- Sc4PtGa12 (Im-3m): ML-r²SCAN imaginary part of the interband dielectric function at 1 eV 58